Surrogate-model predictions

Im-3m W(100)/Fm-3m ErAs(100) interface | estimated r²SCAN+rVV10 | work of separation 2.73 J/m²
Cmcm BaPd(010)/Pm-3n Nb3Pt(100) interface | estimated r²SCAN+rVV10 | work of separation 1.99 J/m²
Pm-3m AuZn(110)/Pm-3m LiTl(110) interface | estimated r²SCAN+rVV10 | work of separation 1.6 J/m²
Fd-3m PrPt2(100)/P-4m2 Ga2AsP(001) [zincblende (100)] interface | estimated r²SCAN+rVV10 (remark: this method failed a lab check: work of separation) | work of separation 2.79 J/m²
Cmc21 Cs2Se3(110)/R-3m KNdS2(0001) interface | estimated r²SCAN+rVV10 | work of separation 0.42 J/m²
Pnma SrRuO3(010) on P63/mmc PdTe(10-10) | estimated r²SCAN+rVV10 | work of separation 0.98 J/m²
I41/amd Zr9S2(001)/I4/mmm HfH2(112) interface | estimated r²SCAN+rVV10 | work of separation 2.84 J/m²
P-3m1 HfTe2(0001)/I4/mmm In(101) interface | estimated r²SCAN+rVV10 | work of separation 0.46 J/m²
I4/mmm In(101)/P63/mmc Ru(0001) interface | estimated r²SCAN+rVV10 | work of separation 3 J/m²
R-3m Ti8C5(01-15)/Pmmn Ag3Sn(100) interface | estimated r²SCAN+rVV10 | work of separation 2.69 J/m²
P4132 Ta3Al2C(110) on F-43m InP(110) | estimated r²SCAN+rVV10 (remark: this method failed a lab check: work of separation) | work of separation 2.33 J/m²
I41/amd ScPO4(110) on Fm-3m NaCl(100) | estimated r²SCAN+rVV10 | work of separation 0.25 J/m²
Pb(001)–AlF3(10−10) interface | estimated r²SCAN+rVV10 (remark: this method failed a lab check: a work of adhesion's change between two substrates) | work of separation 0.22 J/m²
P-3m1 Pr2O3(0001) on R-3 MgTiO3(0001) | estimated r²SCAN+rVV10 | work of separation 1.23 J/m²
C2/m Nb2Se(001)/Fm-3m K2PtCl6(100) interface | estimated r²SCAN+rVV10 (remark: this method failed a lab check: work of separation) | work of separation 0.5 J/m²
F-43m BN(110)/P21/m HfSe3(10-1) interface | estimated r²SCAN+rVV10 | work of separation 0.44 J/m²
P6/mmm LaGa2(10-11)/Pm-3m ThRh3(100) interface | estimated r²SCAN+rVV10 | work of separation 3.9 J/m²
CuAu(101)–rutile-type GeO2(100) interface | estimated r²SCAN+rVV10 (remark: this method failed a lab check: a work of adhesion's change between two substrates) | work of separation 0.62 J/m²
Ibam V6Si5(010)/P63/mmc Hf(10-10) interface | estimated r²SCAN+rVV10 | work of separation 4.37 J/m²
Fddd Sc2Se3(001) on P-3m1 AgScSe2(10-10) | estimated r²SCAN+rVV10 | work of separation 0.47 J/m²
R-3 NaBiO3(0001)/P4/nmm BiOI(001) interface | estimated r²SCAN+rVV10 | work of separation 0.22 J/m²
P63/mmc Zr(0001)/P6/mmm ThIr5(10-10) interface | estimated r²SCAN+rVV10 | work of separation 5.51 J/m²
CuPd(110) on MoO2(−101) (tugarinovite structure) | estimated r²SCAN+rVV10 (remark: this method has passed no lab check, and failed one on pairs that react) | work of separation 1.2 J/m²
P42/mnm RuO2(100)/P4/nmm BiOI(001) interface | estimated r²SCAN+rVV10 (remark: this method failed a lab check: work of separation) | work of separation 0.23 J/m²
P42/nmc HfO2(100) on F-43m LuNiSb(110) | estimated r²SCAN+rVV10 | work of separation 2.09 J/m²
Pm-3m SrTl(111)/P63/mmc Pt2Si3(0001) interface | estimated r²SCAN+rVV10 | work of separation 1.75 J/m²
I4/mmm Ba4As2O(110)/Fm-3m K2Se(111) interface | estimated r²SCAN+rVV10 | work of separation 0.46 J/m²
Fd-3m LaRu2(100)/P63/mmc Ta2GaC(0001) interface | estimated r²SCAN+rVV10 | work of separation 4.37 J/m²
Fm-3m Au(111)/Pm-3m ZrRh3(111) interface | estimated r²SCAN+rVV10 | work of separation 3.37 J/m²
Pnma SrRuO3(100)/Fd-3m MgAl2O4(110) interface | estimated r²SCAN+rVV10 (remark: this method failed a lab check: work of separation) | work of separation 2.85 J/m²
P4/mmm NbRu(110)/Fm-3m TaC(100) interface | estimated r²SCAN+rVV10 | work of separation 3.6 J/m²
I4/mmm TiGa3(001)/Immm V3B4(001) interface | estimated r²SCAN+rVV10 | work of separation 4.38 J/m²